SrGeTeO6 (space group P312), N on O's site, in the growth that favours it most; ML-r2SCAN with HSE06 band edges (remark: further charges may be stable); formation energy with Fermi level at valence band top (charge 0) 4.12 eV
ZnSiAs2 (space group I-42d), O on As's site, in the growth that favours it most; ML-r2SCAN with HSE06 band edges (remark: further charges may be stable); formation energy with Fermi level at valence band top (charge 0) 2.73 eV
Mg2WH8 (space group I-42m), Mn on W's site, in the growth that favours it most; ML-r2SCAN+rVV10 with HSE06 band edges (remark: further charges may be stable); formation energy with Fermi level at valence band top (charge 0) 1.68 eV
chalcopyrite-ordered In0.5Ga0.5As, Sm_Ga, at the chemical potential limit most favorable to the defect; ML-r2SCAN+rVV10 with HSE06 band edges (remark: further charges may be stable); formation energy with Fermi level at valence band top (charge 0) 2.21 eV
CdP2 (space group #96), C_P, at the chemical potential limit most favorable to the defect; ML-r2SCAN with HSE06 band edges (remark: further charges may be stable); formation energy with Fermi level at valence band top (charge 0) 2.64 eV
CuBS2 (space group I-42d), Be on B's site, in the growth that favours it most; ML-r2SCAN with HSE06 band edges (remark: further charges may be stable); formation energy with Fermi level at valence band top (charge 0) 0.85 eV
ScBiO3 (space group #11), O_Bi, at the chemical potential limit most favorable to the defect; ML-r2SCAN+rVV10 with HSE06 band edges (remark: further charges may be stable); formation energy with Fermi level at valence band top (charge 0) 3.69 eV
SiS2 (space group #122), Se_S, at the chemical potential limit most favorable to the defect; ML-r2SCAN with HSE06 band edges (remark: further charges may be stable); formation energy with Fermi level at valence band top (charge 0) 0.04 eV
C (space group #227), Sb_C, at the chemical potential limit most favorable to the defect; ML-r2SCAN with HSE06 band edges (remark: further charges may be stable); formation energy with Fermi level at valence band top (charge 0) 7.40 eV
ZrS3 (space group #11), I_S, at the chemical potential limit most favorable to the defect; ML-r2SCAN+rVV10 with HSE06 band edges (remark: further charges may be stable); formation energy with Fermi level at valence band top (charge 0) 2.49 eV
ordered Ga0.25Al0.75P (space group #215), Sc_Ga, at the chemical potential limit most favorable to the defect; ML-r2SCAN with HSE06 band edges (remark: further charges may be stable); formation energy with Fermi level at valence band top (charge 0) 1.55 eV
NiHg2(CO3)2Sn2 (space group #63), O_Sn, at the chemical potential limit most favorable to the defect; ML-r2SCAN with HSE06 band edges (remark: further charges may be stable); formation energy with Fermi level at valence band top (charge 0) 2.89 eV
LiCa2AgSb2 (space group #216), Mn_Li, at the chemical potential limit most favorable to the defect; ML-r2SCAN with HSE06 band edges (remark: further charges may be stable); formation energy with Fermi level at valence band top (charge 0) 0.73 eV
HfSnO4 (space group Cmmm), Cr on Sn's site, in the growth that favours it most; ML-r2SCAN with HSE06 band edges (remark: further charges may be stable); formation energy with Fermi level at valence band top (charge 0) 0.78 eV
Tl2Ni(SeO3)2 (space group #12), Se_Ni, at the chemical potential limit most favorable to the defect; ML-r2SCAN+rVV10 with HSE06 band edges (remark: further charges may be stable); formation energy with Fermi level at valence band top (charge 0) 1.46 eV
TlPt2Se3 (space group #164), F_Se, at the chemical potential limit most favorable to the defect; ML-r2SCAN with HSE06 band edges (remark: further charges may be stable); formation energy with Fermi level at valence band top (charge 0) 1.60 eV